Formula, Space group, Case, Method, Remark, Result
Pm-3m TmAu(110) on R-3m RbLaO2(10-14), -, -, ML-r2SCAN+rVV10 with HSE06 band edges, this method failed a lab check; 4f levels left out, Schottky barrier Φn 0.60 eV
Y8MnCo3Si7, C222, -, ML-r2SCAN, -, G-modulus 59 GPa
amorphous Si0.62Zr0.38O2, -, -, ML-r2SCAN with HSE06's shift, a learned potential made the glass; this method failed a lab check, predicted optical band gap Eg from the Tauc plot 5.75 eV
Sr2Ni(AsO4)2, P21/c, -, ML-r2SCAN+U, without LO-TO splitting, highest-frequency Γ mode without LO–TO splitting 888 1/cm
Ag3Cu3P2S8, P1, Tb on Ag's site, "an ML model of the study of a defect (r2SCAN, against HSE06's band edges)", further charges may be stable, "defect formation energy (DFE) with EF at the center of the band gap, under defect-favoring growth conditions 2.86 eV"
HfMgIn5Sn3Pt(21-30) surface, P-62m, -, ML-r2SCAN, -, work function 4.05 eV
Co9Si2Sn6Rh3, Pmmm, -, "ML-r2SCAN, quasi-harmonic to first order", -, average linear CTE at room temperature (r2SCAN) 11.9 10⁻⁶/K
Ag4WS5, P21, -, ML-r2SCAN, -, formation energy from the elements -0.27 eV/atom
SrI2O4 in bilayer form, -, -, ML-r2SCAN+rVV10, this method failed a lab check, work of adhesion 0.457 J/m²
Pt3Sn(111) bonded to Ta3N5(011), -, -, ML-r2SCAN+rVV10, this method failed a lab check, interfacial work of separation 1.48 J/m²
β-AlGaO3/β-Al1.5In0.5O3 on β-Al0.25In0.25Ga1.5O3(001), -, -, an ML model of a dielectric-dependent hybrid+SOC, this method failed a lab check, conduction-band edge of β-Al1.5In0.5O3 above that of β-AlGaO3 -0.01 eV
PbDyBi3Si3O13, P3, -, ML-r2SCAN, -, G-modulus 40.2 GPa
C12H12CaN2O8, P21/c, -, ML-HSE06, -, predicted bandgap 3.89 eV
K6Sc9V6Cu3O31, Cm, -, ML-r2SCAN, -, ion-clamped dielectric constant (r²SCAN) 5.04
amorphous Si0.8Al0.15Mg0.05O1.875, -, -, ML-r2SCAN, a learned potential made the glass, formation energy per atom (ΔEf) -2.93 eV/atom
amorphous H20Mo8N31Si41 (mass density 1.886 g cm⁻³), -, -, ML-r2SCAN, a learned potential made the glass, static dielectric constant 7.6
SrMg3SnSi(10-1) surface, P21/m, -, ML-RPBE, -, energy of nitrogen adsorption with the revised Perdew–Burke–Ernzerhof (RPBE) functional -0.01 eV
Mg(0001) on TaSi2(0001) (C40 structure), -, -, ML-r2SCAN+rVV10, this method failed a lab check, interfacial work of separation 2.20 J/m²
LuB2 on AlGaN2(10-10), -, -, ML-r2SCAN with HSE06 band edges, this method failed a lab check, Schottky barrier Φn 1.70 eV
"interface of Si with Si0.78125Ge0.21875, (001) orientation, at the in-plane lattice constant of Si0.3125Ge0.6875", -, -, ML-HSE06+SOC, this method failed a lab check, conduction-band edge of Si0.78125Ge0.21875 above that of Si 0.17 eV
"interface of InAs with Al0.1875Ga0.8125As0.5Sb0.5, (001) orientation, at the in-plane lattice constant of Zn0.25Cd0.75Se", -, -, ML-HSE06+SOC, this method failed a lab check, conduction-band edge of Al0.1875Ga0.8125As0.5Sb0.5 above that of InAs 0.75 eV
amorphous As9Te53S38, -, -, ML-r2SCAN with HSE06's shift, a learned potential made the glass; this method failed a lab check, predicted optical band gap Eg from the Tauc plot 0.70 eV
"interface of In0.375Ga0.625As0.6875Sb0.3125 with In0.3125Ga0.6875Sb, (001) orientation, at the in-plane lattice constant of In0.125Ga0.875Sb", -, -, ML-HSE06+SOC, this method failed a lab check, conduction-band edge of In0.3125Ga0.6875Sb above that of In0.375Ga0.625As0.6875Sb0.3125 0.56 eV
Sr2CaGe2Se3S4, P-1, -, ML-r2SCAN and r2SCAN+rVV10, -, static relative permittivity 12.0
LiHoCdP2, Pnma, vacant P site, ML-HSE06, further charges may be stable; 4f levels left out, E(+1/0) - E_VBM 1.14 eV
K2Mg(PO4)F, P21/c, -, ML-HSE06, -, predicted bandgap 6.73 eV
"interface of β-Al1.25Ga0.75O3 with β-Al1.25In0.25Ga0.5O3, (010) orientation, at the in-plane lattice constant of β-Al0.75Ga1.25O3", -, -, an ML model of a dielectric-dependent hybrid+SOC, this method failed a lab check, valence-band edge of β-Al1.25Ga0.75O3 above that of β-Al1.25In0.25Ga0.5O3 0.07 eV
YMn6Ge6, P6/mmm, -, ML-r2SCAN, -, G-modulus 98 GPa
Nb(110)/monolayer α-In2Se3 (octahedral In down), -, -, ML-r2SCAN+rVV10 with HSE06 band edges, this method failed a lab check, Schottky barrier Φn 0.37 eV
Ti2NbC3(203) surface, Pnma, -, ML-r2SCAN, -, work function 3.87 eV
Y2Co2As, P4/mmm, -, ML-r2SCAN, -, intraband plasma frequency 2.73 eV
Ni3P6O6N8, P-3, -, ML-HSE06, -, predicted bandgap 4.50 eV